compound, space group, system, method, remark, result
monoclinic Y3RhSn3, C2/m, -, ML-r²SCAN, -, formation energy -0.9 eV atom⁻¹
amorphous SiO2/HfO2 stack with an oxide layer whose cations are 75% lithium and 25% titanium, -, -, ML-r²SCAN, a learned potential made the glass; this method failed a lab check; the HfO2 is largely crystalline, V_th shift -0.78 V
orthorhombic Al2GeO5, Pnma, "(100) face, from the bulk band edges", ML-r²SCAN, -, ionization potential 9.0 eV
amorphous W20Te11Se69 (at.%), -, -, ML-r²SCAN+rVV10, a learned potential made the glass, ΔE_f -0.3 eV atom⁻¹